compound, space group, theory, reflectance (550 nm) [%]
Sc8AsP3S4, R3m, ML-DFT (r2SCAN), 27.5
In2Zr12BN4, Cmcm, ML-DFT (r2SCAN), 49.4
W3CoY2, R-3m, ML-DFT (r2SCAN), 58.9
Sb6Te2AsSe2N, P1, ML-r2SCAN+rVV10, 58.7
WPdAgNi4V, Cm, ML-DFT (r2SCAN), 64.2
LiHg, Pm-3m, ML-DFT (r2SCAN), 80.0
Ba6RhPd2Ag, R3, ML-DFT (r2SCAN), 43.3
Al9HfLa2, P4/mmm, ML-DFT (r2SCAN), 59.9
Pd5CoAs, P4/mmm, ML-DFT (r2SCAN), 60.5
Au11Rh15Ti18ScMg2, P-6m2, ML-DFT (r2SCAN), 52.2
Al4Ca3Ir, R3, ML-DFT (r2SCAN), 53.5
IrSmGe, Pnma, ML-DFT (r2SCAN), 42.1
Pt2Tm3Sr4, C2/m, ML-DFT (r2SCAN), 56.6
IrYSi, P213, ML-DFT (r2SCAN), 51.6
Mo4V3Ta4, C2/m, ML-DFT (r2SCAN), 57.8
Sr2PdO4, I4/mmm, ML-DFT (r2SCAN), 22.9
In2CoMgBa, P4/mmm, ML-DFT (r2SCAN), 52.2
Au3IrFe, Cmcm, ML-DFT (r2SCAN), 61.3
NiCu2Ga3ZrCa8, I-42m, ML-DFT (r2SCAN), 56.0
Al3Ga4ScBa2, P-4m2, ML-DFT (r2SCAN), 56.5
Ca8ScTe7Pd16, P4/nmm, ML-DFT (r2SCAN), 42.6
Sc5Sr5Sb, R32, ML-DFT (r2SCAN), 50.2
Cs5Pd4Co, P4/mmm, ML-DFT (r2SCAN), 37.3
Ni2BeCaGe2, Pmmm, ML-DFT (r2SCAN), 45.5
LaTi6Cu6, F-43m, ML-DFT (r2SCAN), 53.5
GaHf2N, R3m, ML-DFT (r2SCAN), 50.3
Cu4Au2Hf, Immm, ML-DFT (r2SCAN), 54.6
Co3Sb2Te4Pd3, P3m1, ML-DFT (r2SCAN), 55.4
InNi3As, Pm-3m, ML-DFT (r2SCAN), 48.2
ZnAl5, I4/mcm, ML-DFT (r2SCAN), 88.7
Al3Pd4Sr2, Cmce, ML-DFT (r2SCAN), 55.5
Pd19Cu6Mn2La5, Immm, ML-DFT (r2SCAN), 53.7